1. trigonal GeO$_2$(10$\bar{1}$0)/cubic GaAs(110) heterojunction: ML-r2SCAN+rVV10 with HSE06 band edges valence band offset of GeO$_2$ with respect to GaAs -3.3 eV